Estimated by a model fitted to DFT

* diamond cubic Si (space group Fd-3m), interstitial H next to interstitial vanadium (V, which isn't a vacancy): ML-estimated HSE06 binding energy (positive if they attract) (Fermi level at the valence band's top) 0.48 eV
* monoclinic HfO2, Ba_Hf substitutional defect and an empty Hf lattice site side by side: ML-HSE06 binding energy evaluated at the host's own trapped hole's level 1.41 eV
* β-SiC, Cu_i defect as a nearest neighbour of the Ga-on-C substitution: ML-HSE06 binding energy associated with Ga_C(+1) + Cu_i(+1) → Ga_C–Cu_i(+2) 0.21 eV
* monoclinic ZrO2, 1NN complex of the Lu-on-Zr substitution with an extra Li atom between lattice sites: ML-HSE06 (remark: shallow levels aren't counted) E(+1/0) − E_VBM 0.33 eV